Estimates for ideal, clean interfaces

{"compound": "hexagonal Y₅Ge₃(10-10)/rock-salt TbTe(100) stack", "method": "estimated r2SCAN+rVV10", "work of interfacial separation [J m-2]": 1.45}
{"compound": "orthorhombic Ba₂ZnAs₂(010)/monoclinic Ba₃As₁₄(010) stack", "method": "estimated r2SCAN+rVV10", "work of interfacial separation [J m-2]": 0.41}
{"compound": "R-3m KErTe2(10-14) on Fm-3m CdF2(110)", "method": "estimated r2SCAN+rVV10", "work of interfacial separation [J m-2]": 0.95}
{"compound": "tetragonal Nb₅Si₃(110)/orthorhombic HfSi₂(001) stack", "method": "estimated r2SCAN+rVV10", "work of interfacial separation [J m-2]": 3.53}
{"compound": "cubic HfC(100)/tetragonal MoO₂(001) stack", "method": "estimated r2SCAN+rVV10", "work of interfacial separation [J m-2]": 1.74}
{"compound": "tetragonal BaO₂(001)/scheelite-type CaZnF₄(001) stack", "method": "estimated r2SCAN+rVV10", "work of interfacial separation [J m-2]": 0.74}
{"compound": "cubic MgRh₂O₄(110)/cubic SnF₃(110) stack", "method": "estimated r2SCAN+rVV10", "work of interfacial separation [J m-2]": 2.49}
{"compound": "β-YSF(10-10)/cubic CdS(100) stack", "method": "estimated r2SCAN+rVV10", "work of interfacial separation [J m-2]": 0.38}
{"compound": "orthorhombic SrNbO₃(010)/tetragonal Si₃Ge(110) [diamond structure (100)] stack", "method": "estimated r2SCAN+rVV10", "remark": "this method failed a lab check: work of separation", "work of interfacial separation [J m-2]": 2.13}
{"compound": "C2/m CuAl(10-1) on Fm-3m Na2Se(111)", "method": "estimated r2SCAN+rVV10", "remark": "this method failed a lab check: work of separation", "work of interfacial separation [J m-2]": 0.78}
{"compound": "cubic TiRu(100)/tetragonal CuInS₂(110) stack", "method": "estimated r2SCAN+rVV10", "remark": "this method failed a lab check: work of separation", "work of interfacial separation [J m-2]": 2.56}
{"compound": "hexagonal Ni₃N(0001)/cubic BaS(100) stack", "method": "estimated r2SCAN+rVV10", "remark": "this method failed a lab check: work of separation", "work of interfacial separation [J m-2]": 1.27}
{"compound": "tetragonal AgLaOS(102)/TiSi2-type RuAl₂(001) stack", "method": "estimated r2SCAN+rVV10", "work of interfacial separation [J m-2]": 1.46}
{"compound": "Mg(0001)–Mo-terminated Mo₃Si(001) (A15 type) interface", "method": "estimated r2SCAN+rVV10", "remark": "this method has passed no lab check, and failed one on pairs that react", "work of separation (WoS) [J m-2]": 2.23}
{"compound": "trigonal CaSb₂O₆(10-12)/CsCl-type TlCl(100) stack", "method": "estimated r2SCAN+rVV10", "work of interfacial separation [J m-2]": 0.49}
{"compound": "rock-salt ThSe(100)/cubic HfO₂(111) stack", "method": "estimated r2SCAN+rVV10", "remark": "this method failed a lab check: work of separation", "work of interfacial separation [J m-2]": 1.15}
{"compound": "P-3m1 Ta2C(0001) on Fm-3m MgS(100)", "method": "estimated r2SCAN+rVV10", "remark": "this method failed a lab check: work of separation", "work of interfacial separation [J m-2]": 1.65}
{"compound": "L12 NbRh₃(100)/hexagonal ZnO(11-20) stack", "method": "estimated r2SCAN+rVV10", "remark": "this method failed a lab check: work of separation", "work of interfacial separation [J m-2]": 3.23}
{"compound": "Ca(001)–PdSi(111) (MnP type) interface", "method": "estimated r2SCAN+rVV10", "remark": "this method has passed no lab check, and failed one on pairs that react", "work of separation (WoS) [J m-2]": 2.25}
{"compound": "rhombohedral NiTiO₃(0001)/antifluorite Na₂Te(111) stack", "method": "estimated r2SCAN+rVV10", "work of interfacial separation [J m-2]": 1.51}
{"compound": "Pca21 ZrO2(100) on I4/mmm Ca4P2O(001)", "method": "estimated r2SCAN+rVV10", "work of interfacial separation [J m-2]": 1}
{"compound": "Pm-3m MgAg(110) on Fm-3m Pt(100)", "method": "estimated r2SCAN+rVV10", "work of interfacial separation [J m-2]": 4.18}
{"compound": "C15 PrMg₂(100)/cubic YSe(100) stack", "method": "estimated r2SCAN+rVV10", "work of interfacial separation [J m-2]": 1.12}
{"compound": "cubic RuAl(111)/hexagonal Tb(0001) stack", "method": "estimated r2SCAN+rVV10", "work of interfacial separation [J m-2]": 4.45}